formula  space group  functional  result
Fr2ScBiPb2Cl12  P-1  ML-r²SCAN+rVV10  valence-band hole effective mass 2.91 mₑ
C10H12BrNO3  Pc  ML-r²SCAN+rVV10  valence-band hole effective mass 8.8 mₑ
Mn4TeSe2S  I-42m  ML-r2SCAN meta-GGA  valence-band hole effective mass 1.79 mₑ
rubidium lead fluoride Rb2PbF4  Pbam  ML-r2SCAN meta-GGA  valence-band hole effective mass 3.9 mₑ
RbK2Mg3H9  R-3m  ML-r2SCAN meta-GGA  valence-band hole effective mass 1.07 mₑ
zinc beryllium telluride ZnBeTe2  Cm  ML-r²SCAN+rVV10  valence-band hole effective mass 0.43 mₑ
In3B2N5  Pbam  ML-r²SCAN, averaged at 300 K, over all directions  ⟨mh*⟩ 1.22 mₑ
LuAg3Br6  R-3  ML-r²SCAN+rVV10  valence-band hole effective mass 2.18 mₑ
potassium sodium sulfide K2Na4S3  C2/m  ML-r2SCAN meta-GGA  valence-band hole effective mass 2.94 mₑ
Na4GeO4  P-1  ML-r²SCAN+U  valence-band hole effective mass 13.8 mₑ
rubidium sodium silver antimonide RbNa3Ag2Sb2  Pm  ML-r²SCAN+rVV10  valence-band hole effective mass 0.75 mₑ
manganese indium bromide Mn2InBr8  Cm  ML-r²SCAN+U+rVV10  valence-band hole effective mass 3.8 mₑ
C14H14O3P2S  P-1  ML-r²SCAN+rVV10  valence-band hole effective mass 8.9 mₑ
strontium phosphide Sr2P3  P2_1/c  ML-r²SCAN+rVV10  valence-band hole effective mass 1.43 mₑ
Ca3Cd3AgSbH2Se8  C2/m  ML-r²SCAN+rVV10  valence-band hole effective mass 0.91 mₑ
MnPdF6  R-3  ML-r2SCAN meta-GGA  valence-band hole effective mass 2.67 mₑ
Sc2Se2ICl  Pmm2  ML-r²SCAN+rVV10  valence-band hole effective mass 0.48 mₑ
beryllium tin telluride Be8SnTe10  P222_1  ML-r²SCAN+rVV10  valence-band hole effective mass 0.50 mₑ
lutetium copper selenide Lu2CuSe4  P2_1/c  ML-r2SCAN meta-GGA  valence-band hole effective mass 0.99 mₑ
barium orthoborate  C2/m  ML-r2SCAN meta-GGA  valence-band hole effective mass 2.46 mₑ
C17H10BrVO4  P2_1  ML-r²SCAN+rVV10  valence-band hole effective mass 11.6 mₑ
BaSr18Mg2As5P9  Cmc2_1  ML-r²SCAN+rVV10  valence-band hole effective mass 1.07 mₑ
BaSr2La4Y2Se12  P21  ML-r²SCAN+rVV10  valence-band hole effective mass 0.92 mₑ
Ag3Mg2F7  I4/mmm  ML-r2SCAN meta-GGA  valence-band hole effective mass 9.9 mₑ